Estimated by a model fitted to DFT

| Compound | Space group | System | Theory | Result |
|---|---|---|---|---|
| HfZrO4 | Pc | B on Hf's site next to Be on Zr's site, an ordered alloy | ML-estimated hybrid DFT (HSE06) | pair binding energy for neutral defects (energy released on pairing) 1.41 eV |
| zinc-blende ZnTe | - | complex of arsenic on the tellurium site and interstitial fluorine | ML-predicted hybrid DFT (HSE06) | pair binding energy for n-type limit, EF = Ec (energy released on pairing) -0.27 eV |
| bixbyite Sc2O3 | - | complex of iron on the scandium site and a vacancy on the scandium sublattice | ML-hybrid DFT (HSE06) | pair binding energy for Fe_Sc⁺ + V_Sc⁰ -> (Fe_Sc–V_Sc)⁺ (energy released on pairing) 0.69 eV |
| zinc-blende SiC | - | complex of gold on the silicon site and beryllium on the carbon site | ML-estimated hybrid DFT (HSE06) | pair binding energy for Au_Si⁻ + Be_C⁰ -> (Au_Si–Be_C)⁻ (energy released on pairing) 2.33 eV |
| bixbyite Y2O3 | - | complex of interstitial chlorine and interstitial fluorine | estimated hybrid DFT (HSE06) | pair binding energy for n-type limit, EF = Ec (energy released on pairing) 0.1 eV |
| Ge-I | - | complex of arsenic on a lattice site and interstitial nickel | ML-hybrid DFT (HSE06) | pair binding energy for As_Ge⁺ + Ni_i⁰ -> (As_Ge–Ni_i)⁺ (energy released on pairing) -0.01 eV |
| InGaZnO4 | #10 | complex of iodine on the oxygen site and rhenium on the indium site, compositionally ordered alloy | surrogate hybrid DFT (HSE06) | pair binding energy for I_O⁺ + Re_In²⁺ -> (I_O–Re_In)³⁺ (energy released on pairing) -0.62 eV |
| ZB InP | - | complex of magnesium on the indium site and interstitial fluorine | estimated hybrid DFT (HSE06) | pair binding energy for Mg_In⁻ + F_i⁺ -> (Mg_In–F_i)⁰ (energy released on pairing) 0.81 eV |
| monoclinic HfO2 | P21/c | As on O's site next to Li on Hf's site | ML-hybrid DFT (HSE06) | pair binding energy for EF = Ev + Eg/2 (energy released on pairing) 2.03 eV |
| bixbyite In2O3 | Ia-3 | Mn on In's site next to interstitial H | surrogate hybrid DFT (HSE06) | pair binding energy for Mn_In⁺ + H_i⁺ -> (Mn_In–H_i)²⁺ (energy released on pairing) -0.27 eV |
| rutile (TiO2) | - | complex of a vacancy on the titanium sublattice and interstitial manganese | ML-estimated hybrid DFT (HSE06) | pair binding energy for V_Ti⁴⁻ + Mn_i³⁺ -> (V_Ti–Mn_i)⁻ (energy released on pairing) 2.08 eV |
| α-Al2O3 | R-3c | Be on Al's site next to Sn on Al's site | ML-predicted hybrid DFT (HSE06) | pair binding energy for Be_Al⁻ + Sn_Al⁻ -> (Be_Al–Sn_Al)²⁻ (energy released on pairing) -0.11 eV |
| monoclinic ZrO2 | #14 | complex of sulfur on the oxygen site and tantalum on the zirconium site | estimated hybrid DFT (HSE06) | pair binding energy for S_O⁰ + Ta_Zr⁺ -> (S_O–Ta_Zr)⁺ (energy released on pairing) 0.09 eV |
| wurtzite BeO | P63mc | N on O's site next to N on O's site | ML-predicted hybrid DFT (HSE06) | pair binding energy for neutral defects (energy released on pairing) 1.08 eV |
| ZrSiO4 | I41/amd | O on Si's site next to Ti on Zr's site | ML-predicted hybrid DFT (HSE06) | pair binding energy for O_Si³⁻ + Ti_Zr⁻ -> (O_Si–Ti_Zr)⁴⁻ (energy released on pairing) -0.24 eV |
| 2H-WSe2 | #194 | complex of molybdenum on the tungsten site and niobium on the tungsten site | estimated hybrid DFT (HSE06) | pair binding energy for neutral defects (energy released on pairing) -0.17 eV |